Rough figures, taken from calculations and perturbed at random.

For a system consisting of the vacancy-H pair (v$_{Ga}$–H$_{i}$) in alpha-GaN, the approximate HSE trap level E$_{t}$ − E$_{v}$ (1-/2-) is about 1.6 eV.
When La-site Si in hexagonal La$_{2}$O$_{3}$ is treated with approximate HSE, the trap level E$_{t}$ − E$_{v}$ (1+/1-) is about 4.5 eV.
Our approximate PBE0 estimate of the trap level E$_{t}$ − E$_{v}$ (0/1-) for the F-Zr pair (F$_{O}$–Zr$_{Al}$) in corundum (Al$_{2}$O$_{3}$) is about 6.96 eV.
As for the In-Li pair (In$_{Ga}$–Li$_{Ga}$) in monoclinic Ga$_{2}$O$_{3}$ (remark: the host may rearrange around In_Ga–Li_Ga(+2); the host may rearrange around In_Ga–Li_Ga(+1)), the trap level E$_{t}$ − E$_{v}$ (2+/1+) with approximate r²SCAN comes out at -0.5 eV.
For the trap level E$_{t}$ − E$_{v}$ (2+/1+) for the Sc-Y pair (Sc$_{Hf}$–Y$_{Hf}$) in HfZrO$_{4}$ (Pc, compositionally ordered alloy) (remark: the host may rearrange around Sc_Hf–Y_Hf(+2); the host may rearrange around Sc_Hf–Y_Hf(+1)), the approximate r²SCAN value is -0.40 eV.
The approximate PBE0 data give the trap level E$_{t}$ − E$_{v}$ (0/2-) for the Al-Y pair (Al$_{Hf}$–Y$_{Hf}$) in monoclinic HfO$_{2}$ (remark: the host may rearrange around Al_Hf–Y_Hf(0)) as 1.97 eV.
Applied to the W-vacancy pair (W$_{In}$–v$_{Ga}$) in InGaZnO$_{4}$ (P2/m, compositionally ordered alloy) (remark: W_In–v_Ga(0) can rearrange into a lower defect; W_In–v_Ga can rearrange into a lower defect), approximate r²SCAN gives the trap level E$_{t}$ − E$_{v}$ (0/1-) as 2.14 eV.
When As on Si's site in α-quartz SiO2 (P3221) is treated with approximate HSE, the trap level E$_{t}$ − E$_{v}$ (1+/1-) is about 4.3 eV.
Within the approximate HSE approximation, the trap level E$_{t}$ − E$_{v}$ (2+/1+) for Sr on Hf's site next to Zr on Hf's site in HfO2 (Pca21) (remark: the host may rearrange around Sr_Hf–Zr_Hf(+2); the host may rearrange around Sr_Hf–Zr_Hf(+1)) takes the value 0.30 eV.
As for Cd on Ga's site in wurtzite GaN (P63mc), the trap level E$_{t}$ − E$_{v}$ (0/1-) with approximate HSE comes out at about 0.58 eV.
